Machine-learning estimates, not calculations

tetragonal TaAs(101) covered by hexagonal Os(10-11) | surrogate r2SCAN+rVV10 | work of separation per unit area 4.6 J/m²
I-42d AgGaSe2(101) on I-42d CuInSe2(101) | surrogate r2SCAN+rVV10 | work of separation per unit area 0.71 J/m²
tetragonal V5Si3(110) covered by hexagonal Os(0001) | surrogate r2SCAN+rVV10 | work of separation per unit area 5.93 J/m²
orthorhombic Rh2S3(100) covered by cubic CdS(100) | surrogate r2SCAN+rVV10 | work of separation per unit area 1.12 J/m²
tetragonal MnPd(101) covered by cubic PrMg(100) | surrogate r2SCAN+rVV10 | work of separation per unit area 2.83 J/m²
trigonal BaMg2Sb2(10-11) covered by orthorhombic DyCl3(010) | surrogate r2SCAN+rVV10 | work of separation per unit area 0.35 J/m²
LaOCl(001) (matlockite type) covered by Al(001) | surrogate r2SCAN+rVV10 (remark: this method failed a lab check: a work of adhesion's change between two substrates) | interface separation energy 0.29 J/m²
orthorhombic Sr3GeO(100) covered by cubic Na(110) | surrogate r2SCAN+rVV10 (remark: this method failed a lab check: work of separation) | work of separation per unit area 0.43 J/m²